junction between SrTi₀.₇₅Ge₀.₂₅O₃ and SrHfO₃ (substrate: BaSnO₃(001)) / an ML model of a dielectric-dependent hybrid + SOC (remark: this method failed a lab check) / valence-band offset (SrTi₀.₇₅Ge₀.₂₅O₃ minus SrHfO₃) 0.87 eV
junction between BiGaO₃ and Ba₀.₅Ca₀.₅TiO₃ (substrate: Ba₀.₅Ca₀.₅GeO₃(001)) / an ML model of a dielectric-dependent hybrid + SOC (remark: this method failed a lab check) / valence-band offset (BiGaO₃ minus Ba₀.₅Ca₀.₅TiO₃) 0.88 eV
junction between Sr₀.₅Ca₀.₅Zr₀.₅Ti₀.₅O₃ and Ba₀.₅Pb₀.₅Zr₀.₅Sn₀.₅O₃ (substrate: GdScO₃(001)) / an ML model of a dielectric-dependent hybrid + SOC (remark: this method failed a lab check) / valence-band offset (Sr₀.₅Ca₀.₅Zr₀.₅Ti₀.₅O₃ minus Ba₀.₅Pb₀.₅Zr₀.₅Sn₀.₅O₃) -0.50 eV
AgTa0.75Sb0.25O3/SrSnO3 on KNb0.25Sb0.75O3(001) / an ML model of a dielectric-dependent hybrid + SOC (remark: this method failed a lab check) / valence-band offset (AgTa₀.₇₅Sb₀.₂₅O₃ minus SrSnO₃) 1.07 eV
BaHf0.75Ti0.25O3/Na0.5Ag0.5Nb0.25Sb0.75O3 on Sr0.5Pb0.5Zr0.5Hf0.5O3(001) / an ML model of a dielectric-dependent hybrid + SOC (remark: this method failed a lab check) / valence-band offset (BaHf₀.₇₅Ti₀.₂₅O₃ minus Na₀.₅Ag₀.₅Nb₀.₂₅Sb₀.₇₅O₃) -0.46 eV
junction between β-(Al₀.₆₂₅Ga₀.₃₇₅)₂O₃ and β-(Al₀.₇₅In₀.₂₅)₂O₃ (substrate: β-Al₀.₇₅Ga₁.₂₅O₃(001)) / an ML model of a dielectric-dependent hybrid + SOC (remark: this method failed a lab check) / valence-band offset (β-Al₁.₂₅Ga₀.₇₅O₃ minus β-Al₁.₅In₀.₅O₃) -0.05 eV
junction between LaInO₃ and BaSnO₃ (substrate: Sr₀.₅Pb₀.₅HfO₃(001)) / an ML model of a dielectric-dependent hybrid + SOC (remark: this method failed a lab check) / valence-band offset (LaInO₃ minus BaSnO₃) 0.67 eV
junction between La₀.₅Bi₀.₅Al₀.₅Sc₀.₅O₃ and KNbO₃ (substrate: SrHfO₃(001)) / an ML model of a dielectric-dependent hybrid + SOC (remark: this method failed a lab check) / valence-band offset (La₀.₅Bi₀.₅Al₀.₅Sc₀.₅O₃ minus KNbO₃) 0.25 eV
junction between Ba₀.₅Pb₀.₅HfO₃ and BiSc₀.₂₅In₀.₇₅O₃ (substrate: BiSc₀.₂₅In₀.₇₅O₃(001)) / an ML model of a dielectric-dependent hybrid + SOC (remark: this method failed a lab check) / valence-band offset (Ba₀.₅Pb₀.₅HfO₃ minus BiSc₀.₂₅In₀.₇₅O₃) -0.26 eV
K0.5Na0.5NbO3/K0.5Na0.5Ta0.25Nb0.75O3 on BaZrO3(001) / an ML model of a dielectric-dependent hybrid + SOC (remark: this method failed a lab check) / valence-band offset (K₀.₅Na₀.₅NbO₃ minus K₀.₅Na₀.₅Ta₀.₂₅Nb₀.₇₅O₃) 0.12 eV
junction between LaScO₃ and Ca₀.₅Pb₀.₅Sn₀.₇₅Ge₀.₂₅O₃ (substrate: SrTiO₃(001)) / an ML model of a dielectric-dependent hybrid + SOC (remark: this method failed a lab check) / valence-band offset (LaScO₃ minus Ca₀.₅Pb₀.₅Sn₀.₇₅Ge₀.₂₅O₃) -0.74 eV
junction between β-Ga₂O₃ and β-(Al₀.₇₅Ga₀.₂₅)₂O₃ (substrate: β-Al₁.₅In₀.₂₅Ga₀.₂₅O₃(001)) / an ML model of a dielectric-dependent hybrid + SOC (remark: this method failed a lab check) / valence-band offset (β-Ga₂O₃ minus β-Al₁.₅Ga₀.₅O₃) 0.29 eV
BiAl0.5Sc0.5O3/PbSnO3 on KTaO3(001) / an ML model of a dielectric-dependent hybrid + SOC (remark: this method failed a lab check) / valence-band offset (BiAl₀.₅Sc₀.₅O₃ minus PbSnO₃) 0.10 eV
KNbO3/NaTaO3 on NdScO3(001) / an ML model of a dielectric-dependent hybrid + SOC (remark: this method failed a lab check) / valence-band offset (KNbO₃ minus NaTaO₃) 0.24 eV
junction between PbTiO₃ and KNbO₃ (substrate: LSAT(001)) / an ML model of a dielectric-dependent hybrid + SOC (remark: this method failed a lab check) / valence-band offset (PbTiO₃ minus KNbO₃) 1.27 eV
junction between β-Al₀.₅In₀.₂₅Ga₁.₂₅O₃ and β-(Al₀.₇₅In₀.₂₅)₂O₃ (substrate: β-Ga₂O₃(2̄01)) / an ML model of a dielectric-dependent hybrid + SOC (remark: this method failed a lab check) / valence-band offset (β-Al₀.₅In₀.₂₅Ga₁.₂₅O₃ minus β-Al₁.₅In₀.₅O₃) 0.20 eV